Calculated results with some random noise added

- 2H-AlN, C on the N site complexed with Li on the Al site: approximate HSE06 (remark: C_N–Li_Al(+4) can rearrange into a lower defect; C_N–Li_Al(+4) may not be converged; C_N–Li_Al can rearrange into a lower defect) binding energy (positive if they attract) (C_N(+3) + Li_Al(+1) → C_N–Li_Al(+4)) 5.83 eV
- InGaZnO4 in P2/m, Ga on Zn's site next to N on O's site, an ordered alloy: approximate HSE06 (remark: Ga_Zn–N_O(+4) may not be converged; the host may rearrange around N_O(+3); N_O(+3) may not be converged) binding energy (positive if they attract) (Ga_Zn(+1) + N_O(+3) → Ga_Zn–N_O(+4)) -0.93 eV
- monoclinic ZrO2, C on the O site complexed with N on the O site: approximate HSE06 (remark: C_O(+6) may not be converged; a level of C_O–N_O may be missing) binding energy (positive if they attract) (C_O(+6) + N_O(-1) → C_O–N_O(+5)) 3.52 eV
- 2H-MoS2 in P63/mmc, Mo vacancy complexed with a H interstitial: approximate HSE06 binding energy (positive if they attract) (between neutral defects) 2.76 eV
- h-BN, C on the B site complexed with a B vacancy: approximate HSE06 (remark: v_B can rearrange into a lower defect) binding energy (positive if they attract) (Fermi level at the valence band's top) -0.04 eV
- wurtzite GaN, Li on the Ga site complexed with a F interstitial: approximate HSE06 (remark: Li_Ga–F_i can rearrange into a lower defect; F_i can rearrange into a lower defect) binding energy (positive if they attract) (Li_Ga(-2) + F_i(-1) → Li_Ga–F_i(-3)) -0.95 eV
- alpha-Al2O3, Zn on the Al site complexed with an Al vacancy: approximate HSE06 (remark: Zn_Al–v_Al can rearrange into a lower defect; v_Al can rearrange into a lower defect) binding energy (positive if they attract) (Zn_Al(-1) + v_Al(0) → Zn_Al–v_Al(-1)) 0.03 eV
- ZrHfO4 in Pc, Al on the Hf site complexed with Ta on the Hf site, chemically ordered alloy: approximate HSE06 binding energy (positive if they attract) (Al_Hf(-1) + Ta_Hf(0) → Al_Hf–Ta_Hf(-1)) -0.29 eV
- alpha-quartz SiO2 in P3221, C on O's site next to Mg on Si's site: approximate HSE06 (remark: C_O–Mg_Si(+1) may not be converged) binding energy (positive if they attract) (C_O(+2) + Mg_Si(-1) → C_O–Mg_Si(+1)) 7.59 eV
- zinc-blende InP in F-43m, Be on the In site complexed with C on the P site: approximate HSE06 binding energy (positive if they attract) (Fermi level at mid-gap) -0.83 eV
- 4H-SiC in P63mc, vanadium (V, which isn't a vacancy) on Si's site next to interstitial H: approximate HSE06 binding energy (positive if they attract) (Fermi level at mid-gap) 1.28 eV
- cubic Sc2O3, Sc vacancy complexed with a H interstitial: approximate HSE06 binding energy (positive if they attract) (v_Sc(-3) + H_i(-1) → v_Sc–H_i(-4)) -0.62 eV